Task: estimate the ML-r2SCAN meta-GGA result for the barium gold gallium silicide Ba₂Au₃Ga₄Si [P4̄m2, #115].
Answer: predicted band gap Eg 0.0 eV

Task: estimate the ML-r2SCAN meta-GGA result for Sr₃SeO₆ [P1̄, #2].
Answer: predicted band gap Eg 3.3 eV

Q: What does ML-r2SCAN+U give for Tl₂AcBa₂Cs₂I₁₁ [P1̄, #2]?
A: The predicted band gap Eg is 3.5 eV.

Q: What does ML-r2SCAN meta-GGA give for the gallium niobium nitride GaNbN₂ [P4₂/mmc, #131]?
A: The predicted band gap Eg is 0.0 eV.